ML-r2SCAN+rVV10 with HSE06 band edges predicts that the Co (0001)–NaTaO<sub>3</sub> (010) interface has a Schottky barrier height for electrons of 0.40 eV.